Output of a DFT surrogate for known or invented materials (not calculations):

ML-hybrid DFT (HSE06) run on CoHSeO (Cc, no. 9) finished: electronic contribution to the dielectric constant = 5.12
ML-r2SCAN+rVV10 run on amorphous B-Ga-Ca-O (cation ratio B:Ga:Ca = 38:35:27) (remark: a learned potential made the glass) finished: ΔE_form = -2.57 eV/atom
ML-DFT (r2SCAN) run on Sr3MgNb2O9 (P-3m1) finished: isotopically pure average lattice thermal conductivity at 300 K (r2SCAN, BTE) = 3.4 W/(m K)
ML-r2SCAN+rVV10 with HSE06 band edges run on ZrS₃ monolayer/Sn (100) (remark: this method failed a lab check) finished: n-type SBH = 0.11 eV
ML-r2SCAN+rVV10 run on Y9Pu2H3C6Cl7 (R3m) finished: bulk modulus = 56 GPa
ML-r2SCAN+rVV10 with HSE06 band edges run on CaSnO₃ (010) [Pnma] covered by SrMg₂Sb₂ (101̄1) [P3̄m1], fit 4 finished: valence band lineup (SrMg₂Sb₂ measured from CaSnO₃) = 3.51 eV
ML-DFT (r2SCAN) run on Y₃Au₂Al₉ (Immm, no. 71) finished: heat of formation = -0.54 eV/atom
ML-r2SCAN+rVV10 run on K2Pt(SH)6 (P-3) finished: conduction-band effective mass = 1.08 m_e
ML-DFT (r2SCAN) run on SrVCoPN (C2/m) finished: shear modulus = 58 GPa
ML-DFT (r2SCAN) run on Mn₃SnC (111) (Pm3̄m, no. 221) finished: WF = 4.55 eV
an ML model of the study of adsorption in HSE06+D4 (starting from r2SCAN's structures) run on NaScO₂ (101̄0) (P6₃/mmc, no. 194) finished: ΔE_ads of H (HSE06-D4) = 0.72 eV
ML-DFT (r2SCAN) run on Zr₂Nb₉Tc (010) (Pmm2, no. 25) finished: surface energy = 2.15 J/m²
ML-DFT (r2SCAN) run on FeRh₅In₄ (P4/mmm, no. 123) finished: unscreened plasma frequency = 3.65 eV
ML-r2SCAN+rVV10 run on I-4 Zr3Te(110) on P-1 Mg2V2O7(001) (remark: this method failed a lab check) finished: interface separation energy = 3.38 J/m²
ML-DD-RSH-CAM with spin-orbit coupling run on Al2MoO6 (Pbcm) finished: estimated band gap Eg = 4.09 eV
ML-DFT (r2SCAN) run on Mg₉Zr₁₃Nb₂₆ (R3m, no. 160) finished: heat of formation = 0.06 eV/atom
an ML model of the study of adsorption in HSE06+D4 (starting from r2SCAN's structures) run on Hf₄P₅ (201) (C2/m, no. 12) finished: ΔE_ads of O (HSE06-D4) = -0.81 eV
ML-r2SCAN+U and HSE06 run on LiTiFe₁₁Co₂P₈O₃₆ (P1̄, no. 2) finished: electronic contribution to the dielectric constant = 3.30
ML-RPBE run on SnPd₃Ga₄ (101̄0) (P6₃mc, no. 186) finished: *OH adsorption energy ΔE from RPBE = -0.17 eV
ML-HSE06+D3 run on TlCuWS4 (I-4) finished: heat of formation = -0.47 eV/atom
ML-r2SCAN+rVV10 run on Ba₄Al₂Te₂O₅ (P4/mbm, no. 127), Ba_Al + Al_Ba antisite pair, charge: 0 finished: antisite pair formation energy (nearby sites) = 5.27 eV
ML-DFT (r2SCAN) run on Y₁₂V₆Bi (Im3̄, no. 204) finished: bulk modulus = 48.2 GPa
ML-r2SCAN and r2SCAN+rVV10 run on gallium(III) telluride (Imm2, no. 44) finished: static dielectric constant ε0 = 12.7
ML-DFT (r2SCAN) run on Ta₄V₂₅ (Fm3̄m, no. 225) finished: electrical resistivity at 300 K = 137 uOhm cm